Neural-network predictions for real and hypothetical materials (not simulated directly)

We ran ML-DFT (r2SCAN) on amorphous HfSiO4 with a crystalline OsRh metal gate, with 2 O/nm² at the interface (remark: a learned potential made the glass; this method failed a lab check) and found that its effective work function is 5.37 eV.

When amorphous Al2O3 with a BiOs metal gate is calculated with ML-DFT (r2SCAN) (remark: a learned potential made the glass; this method failed a lab check), the effective work function is 4.18 eV.